# Output of a DFT surrogate for real and hypothetical materials (not calculations)

| formula | space group | functional | birefringence at 589 nm |
|---|---|---|---|
| Ba4Sr2Sn3O12 | P21 | ML-r2SCAN shifted to the HSE06 gap | 0.023 |